At the ML-r²SCAN level, orthorhombic Rb2TeOF4 (space group Cmcm, #63) shows a high-frequency dielectric constant of 2.3. According to ML-r²SCAN, the (011) surface of Te7O6F30 (space group P-1) (from the bulk band edges) has an ionization potential of 10.3 eV. At the ML-r²SCAN+U+rVV10 level, hexagonal Ba5Cr3O12F (space group P6_3, #173) shows an electron effective mass of 17 m₀. At the ML-r²SCAN+rVV10 level, glassy Ge0.34Te0.54S0.12 (remark: a learned potential made the glass) shows a ρ of 5.0 g/cm³. At the ML-r²SCAN level, a (110)-oriented surface of tetragonal La8Fe4Ti4SiAs3C12 (space group P4mm, #99) shows a surface energy of 1.3 J/m^2. According to ML-r²SCAN+rVV10, a (001)-oriented surface of tetragonal La2NiSb2 (space group I-42d, #122) has a surface energy of 1.0 J/m^2. According to ML-r²SCAN+U, monoclinic CaFeZrTaO7 (space group C2/c, #15) has an estimated E_gap of 2.9 eV. According to ML-r²SCAN, the (0001) surface of Ni3N (space group P6322) has a work function of 5.4 eV. According to an ML model of a dielectric-dependent hybrid + spin-orbit coupling, the junction between LaAlO3 and NaSbO3, pseudomorphic on SrTiO3(001) (remark: this method failed a lab check) has a conduction band step from LaAlO3 to NaSbO3 of -2.8 eV. According to ML-r²SCAN+rVV10 with HSE06 band edges, In(101) in contact with Sn-terminated CaSnO3(010) has an Ec − EF at the interface of 1.0 eV. According to ML-HSE06 + spin-orbit coupling, the junction between Zn0.125Mg0.875S0.6875Te0.3125 and GaAsSb (Sb fraction 0.9375), pseudomorphic on InP(001) (remark: this method failed a lab check) has a conduction band step from Zn0.125Mg0.875S0.6875Te0.3125 to GaAs0.0625Sb0.9375 of -0.2 eV. At the ML-RPBE level, a (110)-oriented surface of orthorhombic Li2GeSeS2 (space group Cmc2_1, #36) shows a ΔE_H (RPBE) of 0.7 eV. According to ML-r²SCAN+rVV10 with HSE06 band edges, CoAl(110) in contact with TeO2(100) has an Ec − EF at the interface of 2.0 eV. At the ML-r²SCAN level, tetragonal Pt9InSb2 (space group P4/mmm, #123) shows a bulk modulus B of 210 GPa. At the ML-r²SCAN+rVV10 with HSE06 band edges level, As_Cd in tetragonal cadmium germanium arsenide (CdGeAs2) (space group I-42d, #122) (in the growth environment that most promotes this defect) (remark: further charges may be stable) shows a defect formation enthalpy with the Fermi energy at midgap of 1.5 eV. According to ML-r²SCAN+D3, glassy Ga0.27Ge0.16Te0.23Se0.34 (remark: a learned potential made the glass) has an estimated energy gap excluding band tails of 1.5 eV. At the ML-r²SCAN+rVV10 with HSE06 band edges level, Co(0001) in contact with zinc blende-type BN(110) shows an Ec − EF at the interface of 3.0 eV. At the ML-r²SCAN+rVV10 level, amorphous O98B2 at 2.987 g/cm³ (remark: a learned potential made the glass) shows an E of 257 GPa. At the ML-r²SCAN+rVV10 level, TiAl(101) on TaN-ended Ta2N(−12−11) (ε-Fe2N structure) (remark: this method failed a lab check) shows a work of separation W_sep of 3.8 J/m^2. According to ML-r²SCAN, monoclinic Ta2ZnSn9Ge7 (space group C2, #5) has a bulk modulus B of 64 GPa. At the ML-r²SCAN+rVV10 level, glassy Sn0.57Ta0.26Zr0.17O2.13 (remark: a learned potential made the glass) shows an E of 120 GPa. According to ML-r²SCAN, K4Cr2P3H3S2F7 (space group C2/c) (remark: without LO-TO splitting) has a highest Γ-point phonon frequency of 2480 cm^-1. At the ML-r²SCAN+rVV10 with HSE06 band edges level, a cubic PbTe(110)/tetragonal HgI2(001) heterostructure shows a valence band step from HgI2 to PbTe of 1.5 eV. According to ML-r²SCAN, an amorphous SiO2/HfO2 stack with an oxide layer whose cations are 75% tungsten and 25% sodium (remark: a learned potential made the glass; this method failed a lab check; the HfO2 is largely crystalline) has a ΔVT of -0.67 V. At the ML-r²SCAN level, TaCo5Ga4 (space group R-3m) shows an elastic shear modulus of 87 GPa. At the ML-r²SCAN level, ScCu on GaAs(110) shows an interface energy of -1.1 J/m^2. At the ML-r²SCAN with HSE06's shift level, glassy Zn0.74W0.14Si0.12O1.4 (remark: a learned potential made the glass; this method failed a lab check) shows an estimated Tauc band gap of 3.6 eV. According to ML-r²SCAN, a (101)-oriented surface of orthorhombic RbFeS2 (space group Fmm2, #42) has an ionization potential of 4.6 eV. According to ML-HSE, glassy Al0.34Mg0.26Ta0.22Si0.18O1.68 (remark: a learned potential made the glass) has an estimated bandgap energy with band tails included of 5.2 eV. According to ML-r²SCAN, amorphous Fe35Co32B18Si15 (remark: a learned potential made the glass; the modulus is about 15% above a fully relaxed glass's) has an E of 184 GPa. At the ML-HSE06 + spin-orbit coupling level, the junction between InGaP (In fraction 0.5) and AlGaAs (Al fraction 0.625), pseudomorphic on GaAs(001) (remark: this method failed a lab check) shows a valence band step from Al0.625Ga0.375As to In0.5Ga0.5P of -0.1 eV. According to ML-HSE, N_O in monoclinic dysprosia (Dy2O3) (space group C2/m, #12) (remark: further charges may be stable; 4f levels left out) has an acceptor ionization energy (-/0) of 2.0 eV.